Properties predicted by machine learning for real and hypothetical materials (not simulated directly).

Calculations on a (11-20) slab of Sr$_{24}$Ge$_{5}$ZrO$_{36}$ (P-3) with ML-r2SCAN yield a surface energy per unit area of 0.87 J/m2. Calculations on BaGaSb (P3m1) with ML-r²SCAN and r²SCAN+rVV10 yield a high-frequency dielectric constant of 20.9. Calculations on a (131) slab of Y$_{2}$CuGa$_{3}$ (Fmmm) with ML-r²SCAN+rVV10 yield a work function of 3.82 eV. Calculations on 1L-GaSe contacted by IrO$_{2}$(110) with ML-r²SCAN+rVV10 yield a W$_{ad}$ (unrelaxed) of 0.42 J/m2. Calculations on P63/mcm Zr5Si3(10-10) on Fm-3m LiBr(100) with ML-r²SCAN+rVV10 with HSE06 band edges (remark: this method failed a lab check) yield an n-type SBH of 1.62 eV. With ML-r²SCAN+rVV10 with HSE06 band edges, we obtain for a film of Cr(110) on CaZrO$_{3}$(001) an n-type SBH of 1.05 eV. Calculations on a (100) slab of SrSi(PO$_{4}$)$_{2}$ (C2/m) (from the bulk band edges) with ML-HSE06 yield an IP of 10.56 eV. Calculations on Na$_{2}$TiF$_{6}$ (P321) with ML-r2SCAN yield a high-frequency dielectric constant of 2.06. With ML-r²SCAN+rVV10 with HSE06 band edges, we obtain for monoclinic MgGeO$_{3}$(010) on a monoclinic V$_{2}$O$_{5}$(001) substrate a VBO (MgGeO$_{3}$ − V$_{2}$O$_{5}$) of 1.54 eV. Calculations on Sc2AgPS5 (R-3m) with ML-r²SCAN+rVV10 yield a compression modulus of 44.5 GPa. Calculations on Fe$_{5}$Co$_{9}$NiSi$_{5}$ (P2$_{1}$) with ML-r2SCAN yield a G of 110 GPa. Calculations on Ca$_{5}$CuPb$_{3}$ (P6$_{3}$/mcm) with ML-r2SCAN yield an estimated band gap of 0.00 eV. With an ML model of a dielectric-dependent hybrid with spin–orbit coupling, we obtain for the SrZr$_{0.25}$Ge$_{0.75}$O$_{3}$–Sr$_{0.5}$Ca$_{0.5}$Zr$_{0.5}$Hf$_{0.5}$O$_{3}$ heterointerface on PbTiO$_{3}$(001) (remark: this method failed a lab check) a CBO (Sr$_{0.5}$Ca$_{0.5}$Zr$_{0.5}$Hf$_{0.5}$O$_{3}$ − SrZr$_{0.25}$Ge$_{0.75}$O$_{3}$) of 1.19 eV. Calculations on a neutral Cu vacancy in Cu2Ir3 (Cmcm) (Cu-rich) with ML-r2SCAN yield a formation energy of 1.13 eV. Calculations on Zr$_{3}$Br$_{2}$Cl$_{4}$ (P3m1) with ML-r²SCAN and r²SCAN+rVV10 yield a high-frequency dielectric constant of 8.5. With ML-HSE06 with spin–orbit coupling, we obtain for the GaAs$_{0.5}$P$_{0.5}$–In$_{0.125}$Al$_{0.25}$Ga$_{0.625}$P heterointerface on Al$_{0.5625}$Ga$_{0.4375}$As(001) (remark: this method failed a lab check) a VBO (GaAs$_{0.5}$P$_{0.5}$ − In$_{0.125}$Al$_{0.25}$Ga$_{0.625}$P) of 0.33 eV. With ML-r²SCAN+rVV10, we obtain for H$_{14}$C$_{15}$Cl$_{2}$O$_{7}$ (P-4m2) an estimated band gap of 3.22 eV. With ML-r²SCAN+rVV10 with HSE06 band edges, we obtain for hexagonal SrP(10-10) on a tetragonal AgTcO$_{4}$(001) substrate a VBO (SrP − AgTcO$_{4}$) of 2.06 eV. Calculations on FrRb$_{4}$Br$_{5}$ (Immm) with ML-r²SCAN+rVV10 yield a conduction-band effective mass of 0.37 m_0. With ML-r2SCAN, we obtain for AlHf$_{6}$Mo$_{5}$ (Cmmm) an estimated band gap of 0.00 eV. Calculations on Ba2Pd5Sn4 (Fmmm) with ML-r2SCAN yield a compression modulus of 71 GPa. Calculations on SrSeO$_{4}$ (R-3) with ML-r²SCAN+U yield an estimated band gap of 4.65 eV. Calculations on hexagonal Tm(10-11) on top of Rb$_{2}$ZrF$_{6}$(10-10) [P-31m] with ML-r²SCAN+rVV10 with HSE06 band edges (remark: this method failed a lab check; 4f levels left out) yield an n-type SBH of 0.75 eV. Calculations on amorphous Ge57As7Si8Sn28 with ML-r²SCAN+rVV10 (remark: a learned potential made the glass) yield a ΔE$_{f}$ of 0.17 eV atom⁻¹. With ML-r2SCAN, we obtain for amorphous Ta71W19La10 (remark: a learned potential made the glass; the modulus is about 15% above a fully relaxed glass's) an elastic modulus of 108 GPa. With ML-r2SCAN, we obtain for a (100) slab of ZnAl$_{2}$SiN$_{4}$ (Pmc2$_{1}$) a surface energy per unit area of 2.33 J/m2. With ML-r²SCAN with HSE06 band edges, we obtain for Nb on Ta's site in YTaO4 (Pnna) (remark: further charges may be stable) a (0/+) donor level above the valence band of 0.94 eV. With ML-r²SCAN+rVV10 with HSE06 band edges, we obtain for a film of Pb(111) on Zr-terminated SrZrO$_{3}$(010) an n-type SBH of 1.95 eV. With ML-HSE06 with spin–orbit coupling, we obtain for the In$_{0.3125}$Al$_{0.6875}$N–Al$_{0.0625}$Ga$_{0.9375}$N heterointerface on GaN(0001) (remark: this method failed a lab check) a CBO (Al$_{0.0625}$Ga$_{0.9375}$N − In$_{0.3125}$Al$_{0.6875}$N) of 0.28 eV. With ML-HSE06, we obtain for C$_{19}$H$_{14}$WAs (P-1) an estimated band gap of 1.98 eV. Calculations on Ir(111) on Hf-ended SrHfO3(010) (orthorhombic perovskite structure) with ML-r²SCAN+rVV10 (remark: this method failed a lab check) yield an ideal work of separation of 1.56 J/m2. Calculations on I4/mmm TaNi2(112) on P-4m2 CdZnTe2(001) [zincblende (100)] with ML-r²SCAN+rVV10 (remark: this method failed a lab check) yield an ideal work of separation of 2.17 J/m2.